Machine-learning estimates, not calculations

compound	functional	remark	work of separation [J m⁻²]
P4/mmm CoPt(100) on Fm-3m ScSe(100)	ML-estimated r2SCAN+rVV10	-	2.56
hexagonal Ru(0001)/rhombohedral KLuS2(0001)	ML-estimated r2SCAN+rVV10	this method failed a lab check: work of separation	0.46
cubic Ti3AlN(100)/rhombohedral Sb2TeSe2(0001)	ML-estimated r2SCAN+rVV10	this method failed a lab check: work of separation	1.56
orthorhombic FeAs2(010)/cubic KMgH3(110)	ML-estimated r2SCAN+rVV10	-	1.01
tetragonal TiAl3(101)/orthorhombic ZrSi2(001)	ML-estimated r2SCAN+rVV10	-	2.95
Pm-3m MgAu(111) on I-42d MgGeP2(110)	ML-estimated r2SCAN+rVV10	this method failed a lab check: work of separation	1.38
tetragonal MoB(001)/cubic HfC(100)	ML-estimated r2SCAN+rVV10	-	3.04
orthorhombic Ir2Si(100)/cubic Ge(100)	ML-estimated r2SCAN+rVV10	this method failed a lab check: work of separation	4.09
cubic HfW2(110)/cubic TmNiSb(110)	ML-estimated r2SCAN+rVV10	this method failed a lab check: work of separation	3.37
Cr(110) on Na2O(110) (antifluorite structure)	ML-estimated r2SCAN+rVV10	this method failed a lab check: a work of adhesion's change between two substrates	1.54
Pnma K2SO4(001) on Cmc21 BaZnF4(110)	ML-estimated r2SCAN+rVV10	-	0.55
tetragonal AlInP2(100) [zincblende (110)]/monoclinic Ca3WO6(010)	ML-estimated r2SCAN+rVV10	-	1.87
cubic ZrN(100)/orthorhombic MgB4(101)	ML-estimated r2SCAN+rVV10	this method failed a lab check: work of separation	2.16
orthorhombic W2C(101)/hexagonal ThNi2(10-10)	ML-estimated r2SCAN+rVV10	-	5.16
La(111) coating on TaN-terminated ε-TaN-type TaN(0001)	ML-estimated r2SCAN+rVV10	this method has passed no lab check, and failed one on pairs that react	3.45
cubic TaC(100)/hexagonal BaAgP(10-10)	ML-estimated r2SCAN+rVV10	this method failed a lab check: work of separation	0.9